tetragonal FeMoW$_{6}$ (space group I4/mmm)
functional: ML-r2SCAN meta-GGA
Poisson ratio: 0.301